Values estimated by a neural network for known or invented materials (not simulated directly):

With ML-r²SCAN+rVV10, we obtain for Ba5Bi2OP [P4/mmm, #123] a θ_Debye of 173 K.